Estimates from a network trained on simulations

With ML-r2SCAN with HSE06 band edges, we obtain for Gd3Si5 in contact with 6H-SiC(000-1) (remark: this method failed a lab check; 4f levels left out) an electron barrier of 2.06 eV. Calculations on 1L MoSSe (S side down)/VS2 with ML-r2SCAN+rVV10 yield a unrelaxed work of separation of 0.34 J/m². Calculations on Ca on Mo's site in CaMoO4 (I41/a) with ML-r2SCAN with HSE06 band edges (remark: further charges may be stable) yield a transition level above valence band (+1/0) of 1.97 eV. Calculations on Ba2YBiO6 (R-3) (at 300 K) with ML-r2SCAN yield an isotopically pure lattice thermal conductivity of 1.46 W/(m K). Calculations on monoclinic Ba6WO6F6 (Pc) with ML-HSE06 yield an electronic permittivity of 2.90. Calculations on 1L MoTe2/NbN(100) with ML-r2SCAN+rVV10 with HSE06 band edges (remark: this method failed a lab check) yield an electron barrier of 0.32 eV. Calculations on Zr3Cu4Si2 in contact with AlAs(001) with ML-r2SCAN with HSE06 band edges (remark: this method failed a lab check) yield an electron barrier of 0.73 eV. Calculations on monoclinic ZnSrF4 (P21/c) with ML-r2SCAN+U (remark: without LO-TO splitting) yield a highest zone-center phonon frequency of 487 cm-1. With ML-r2SCAN+rVV10, we obtain for Pmn21 Ag3PSe4(110) on F-43m InP(111)B (remark: this method failed a lab check) a work of separation of 0.72 J/m². Calculations on Pm-3m MgAg(110) on R-3m RbSmS2(10-11) with ML-r2SCAN+rVV10 (remark: this method failed a lab check) yield a work of separation of 0.52 J/m². Calculations on tetragonal Rh3SnTi4 (P4/mmm) with ML-r2SCAN yield a formation energy of -0.67 eV/atom. Calculations on O32H36FeN4 (P-1) with ML-r2SCAN+rVV10 yield a mean electron effective mass of 29 m_e. With ML-r2SCAN, we obtain for cubic CaTi7N8 (Fm-3m) a plasma frequency of 5.50 eV. With ML-r2SCAN, we obtain for triclinic Ca2Si5O12 (P-1) an estimated band gap of 5.52 eV. With ML-r2SCAN, we obtain for monoclinic MgSi (P21/m) a formation energy of -0.03 eV/atom. With ML-r2SCAN, we obtain for tetragonal YPd2Sc2 (001) (I4/mmm) a surface energy of 1.24 J/m2. Calculations on tetragonal Cs2SrSiS4 (I-42m) with ML-HSE06 yield an estimated band gap of 4.10 eV. Calculations on trigonal Al5Sb3Te3 (P3m1) with ML-HSEsol yield an estimated band gap of 1.47 eV. With ML-r2SCAN+rVV10, we obtain for amorphous Ti52Al48 oxynitride with 16% N (remark: a learned potential made the glass) a density of 3.67 g/cm³. With ML-r2SCAN+rVV10, we obtain for rhombohedral La3AsSe3 (20-25) (R3c) a surface energy of 0.97 J/m2. With ML-HSE06 + spin-orbit coupling, we obtain for the Zn0.1875Cd0.8125S0.9375Se0.0625–Hg0.5625Zn0.4375Se0.6875Te0.3125 heterointerface, coherently strained to (001)-oriented GaSb (remark: this method failed a lab check) an electron barrier from the first layer into the second of -0.55 eV. With ML-r2SCAN+rVV10 with HSE06 band edges, we obtain for cubic C(110) on top of BaSnO3(110), coincidence cell 2 a valence offset (film less substrate) of 1.49 eV. With an ML model of a dielectric-dependent hybrid + spin-orbit coupling, we obtain for K0.5Ag0.5TaO3/BaGeO3 on SrHfO3(001) (remark: this method failed a lab check) an electron barrier from the first layer into the second of -1.82 eV. Calculations on Bi(AsH3)2(AsO2)2 (C2/m) with ML-r2SCAN+rVV10 yield a hole mass of 1.02 m_e. Calculations on monoclinic Nd5GaGe2O13 (P21/m) with ML-HSE06 yield an electronic permittivity of 3.62. With ML-r2SCAN with HSE06 band edges, we obtain for PdAs2 in contact with AlSb(001) (remark: this method failed a lab check) an electron barrier of 1.07 eV. Calculations on amorphous S42Ge34Se24 with an ML model of a learned potential yield a density of 3.09 g/cm³. Calculations on ScAlN2(010) [wurtzite (10-10)] on top of YSF(0001) with ML-r2SCAN+rVV10 with HSE06 band edges yield a valence offset (film less substrate) of 0.83 eV. With ML-r2SCAN with HSE06 band edges, we obtain for MoN in contact with BP(001) (remark: this method failed a lab check) an electron barrier of 1.15 eV. Calculations on amorphous La93Hf7 oxynitride with 20% N with ML-r2SCAN+rVV10 (remark: a learned potential made the glass) yield a formation energy of -3.17 eV/atom. With ML-r2SCAN+rVV10, we obtain for 1L BiOBr/NbC(100) a unrelaxed work of separation of 0.45 J/m². With ML-HSE06, on the structure from r2SCAN+U, we obtain for tetragonal PmCuOSe (P4/nmm) an electronic permittivity of 6.42.